Approximate values from a learned model.

Calculations on Sr3Al2Si3Hg4Se16 (I-4) (at 300 K) with ML-r²SCAN+rVV10 yield a thermal diffusivity due to phonons of 0.28 mm²/s.

With ML-r2SCAN, we obtain for NaTlO2 (R-3m) (T = 300 K) a thermal diffusivity due to phonons of 1.9 mm²/s.

With ML-r²SCAN+U, we obtain for CuWF6 (R-3) (T = 300 K) a thermal diffusivity due to phonons of 0.8 mm²/s.

With ML-r²SCAN+rVV10, we obtain for K6Y4BiSbTe12 (C2/m) (T = 300 K) a thermal diffusivity due to phonons of 1.1 mm²/s.

With ML-r2SCAN, we obtain for GdNbSbAsO8 (P-1) (T = 300 K) a thermal diffusivity due to phonons of 0.9 mm²/s.

With ML-r2SCAN, we obtain for AgGdW2O8 (C2/c) (at 300 K) a thermal diffusivity due to phonons of 0.9 mm²/s.

With ML-r2SCAN, we obtain for Ga5Cu3Au2O13 (Pmma) (T = 300 K) a thermal diffusivity due to phonons of 2.9 mm²/s.

Calculations on Sr6YRh(GaS3)6 (R-3) (at 300 K) with ML-r2SCAN yield a thermal diffusivity due to phonons of 0.6 mm²/s.